Machine-learning estimates, not calculations

Within ML-predicted r²SCAN+rVV10, ZrTe(10-11) on top of BaAu<sub>2</sub>P<sub>4</sub>(001) (remark: this method failed a lab check: work of separation) is found to have a separation work of 2.52 J/m2. Pt(111) on top of NiTe<sub>2</sub>(0001) was studied in ML-predicted r²SCAN+rVV10, where its separation work equals 2.19 J/m2. Lu(10-11) on top of Hf<sub>2</sub>S(0001) was studied in ML-predicted r²SCAN+rVV10, where its separation work equals 3.51 J/m2. Within ML-predicted r²SCAN+rVV10, HoMg(110) on top of TiSb<sub>2</sub>(112) is found to have a separation work of 2.24 J/m2. Pm-3m TiTc(100) on Fm-3m Fe3Al(100) was studied in ML-predicted r²SCAN+rVV10, where its separation work equals 5.31 J/m2. I41/amd Sn(101) on P63/mmc Ti2AlN(10-10) was studied in ML-predicted r²SCAN+rVV10, where its separation work equals 1.83 J/m2. Within ML-predicted r²SCAN+rVV10, Co<sub>2</sub>MnGa(100) on top of RuB<sub>2</sub>(110) is found to have a separation work of 4.3 J/m2. CuBS<sub>2</sub>(110) on top of MoSe<sub>2</sub>(0001) was studied in ML-predicted r²SCAN+rVV10, where its separation work equals 0.3 J/m2. ZnV<sub>2</sub>O<sub>6</sub>(001) on top of MgSiN<sub>2</sub>(100) was studied in ML-predicted r²SCAN+rVV10, where its separation work equals 1.56 J/m2. Im-3m Mo(110) on P63/mmc TlInS2(10-12) was studied in ML-predicted r²SCAN+rVV10 (remark: this method failed a lab check: work of separation), where its separation work equals 2.16 J/m2. Within ML-predicted r²SCAN+rVV10, Ni(100) on top of FeNi<sub>3</sub>(100) is found to have a separation work of 5.9 J/m2. Within ML-predicted r²SCAN+rVV10, Zn<sub>3</sub>P<sub>2</sub>(001) on top of NdOBr(001) is found to have a separation work of 0.38 J/m2. Nb<sub>3</sub>Al<sub>2</sub>C(100) on top of SrGeO<sub>3</sub>(10-1) was studied in ML-predicted r²SCAN+rVV10 (remark: this method failed a lab check: work of separation), where its separation work equals 1.78 J/m2. AlInN<sub>2</sub>(100) [wurtzite (11-20)] on top of La<sub>2</sub>Si<sub>2</sub>O<sub>7</sub>(001) was studied in ML-predicted r²SCAN+rVV10, where its separation work equals 1.81 J/m2. R3m MoS2(0001) on P63/mmc MoSe2(0001) was studied in ML-predicted r²SCAN+rVV10, where its separation work equals 0.35 J/m2. NdCd(110) on top of SrPd<sub>5</sub>(0001) was studied in ML-predicted r²SCAN+rVV10, where its separation work equals 3.63 J/m2.